Surrogate-model predictions

crystal & symmetry & case & theory & binding energy for O_{Ti}²⁻ + Ta_{Sr}⁺ ⇌ (O_{Ti}-Ta_{Sr})⁻ (positive means attraction) [eV] \\
\hline
tetragonal SrTiO3 & I4/mcm & O on Ti's site next to Ta on Sr's site & ML-hybrid DFT (HSE06) & 0.78 \\